Surrogate-model predictions for materials that may not exist

According to ML-DFT (r2SCAN), the (001) surface of YVO4 in C2/c (from the bulk band edges) has an ionisation energy of 7.67 eV.